Machine-learning estimates for possibly hypothetical materials (not simulated directly):

compound  symmetry  system  theory  surface energy γ [J m-2]
NbReSi2  P21  (111) surface  ML-DFT-r2SCAN  2.25